Values estimated by a neural network for possibly hypothetical materials:

ML-r2SCAN+rVV10 run on Co2MnAl (100)/AlInAs2 (100) [zincblende (110)] finished: interface dipole potential = -0.10 eV
ML-r2SCAN+rVV10 run on ThN (100)/rhombohedral Al2O3 (0001), fit 2 finished: interface dipole potential = 0.34 eV